Every entry in this file is a machine-learned estimate of what the listed functional would return, not a calculated or measured result. Some random noise has been added.

Our surrogate DFT-HSE06 estimate of the Eb (positive = bound) for neutral defects for B on Cd's site next to interstitial Cu in zinc-blende CdTe (F-43m) is 0.2 eV.
The surrogate DFT-HSE06 data give the binding energy (positive if they attract) (between neutral defects) for a Hf vacancy paired with H replacing O in zircon-type HfSiO₄ as 4.7 eV.
Checked the surrogate DFT-HSE06 binding energy of the complex for neutral defects (isolated defects minus complex) for interstitial Co next to interstitial Fe in ZnTe (F-43m) and got 1.5 eV.
Surrogate DFT-HSE06 | a pair made of Hf replacing N and the Nb interstitial (Hf_N–Nb_i) in sinoite (Si2N2O) | binding energy (positive = bound) for neutral pair from neutral constituents | 3.8 eV
Estimated pair binding energy for neutral pair from neutral constituents (positive means attraction) for the B_i–Nb_Zr center in baddeleyite (zirconium(IV) oxide) (surrogate DFT-HSE06): about 0.0 eV.
Applied to interstitial zirconium adjacent to interstitial oxygen in zircon-type ZrSiO4, surrogate DFT-HSE06 gives the binding energy (positive if they attract) (between neutral defects) as 5.43 eV.
Next is a pair made of a N dopant on an As site and an Ag dopant on a Ga site in gallium(III) arsenide, where surrogate DFT-HSE06 puts the binding energy (positive if they attract) (between neutral defects) at 0.62 eV.
If surrogate DFT-HSE06 is used for a P_O-Zn_i pair in tetragonal SnO, the resulting complex binding energy (positive if bound) for neutral pair from neutral constituents is 1.7 eV.
For the sulfur–antimony complex (S(N)–Sb(N)) in GaN (gallium mononitride), the surrogate DFT-HSE06 binding energy E_b (neutral defects, positive if bound) is -0.1 eV.
As for interstitial Ag next to interstitial H in CaF2 (Fm-3m), the binding energy (neutral defects, energy released on pairing) with surrogate DFT-HSE06 comes out at 0.74 eV.
According to surrogate DFT-HSE06, the binding energy for neutral defects (energy cost of separating the pair) for a Zrᵢ-Zn_La pair in A-La₂O₃ equals 5.4 eV.
Note that the surrogate DFT-HSE06 E_bind (neutral pair from neutral constituents, positive means attraction) for substitutional As on the O site complexed with an interstitial Li atom in monoclinic gallia is 1.4 eV.
The entry for a vacancy of O next to Bi on O's site in bixbyite In2O3 (Ia-3) records the surrogate DFT-HSE06 pair binding energy for neutral pair from neutral constituents (isolated defects minus complex) as about 1.1 eV.
Modelling the first-neighbour pair formed by an added Cu atom on top of the layer and an adsorbed Nb atom in 1L MoSe2 with surrogate DFT-HSE06, one finds that the association energy (energy released on pairing, with all species neutral) is -0.4 eV.
The surrogate DFT-HSE06 value of the association energy for neutral defects (isolated defects minus complex) for the (Ca_Zr + Pt_i) complex in HfZrO4 (hafnium zirconate) (No. 7, ordered arrangement of the alloy atoms) is about 5.6 eV.
Surrogate DFT-HSE06 | B on Si's site next to Bi on Zr's site in ZrSiO4 (I41/amd) | binding energy (positive means attraction) for neutral defects | 4.5 eV
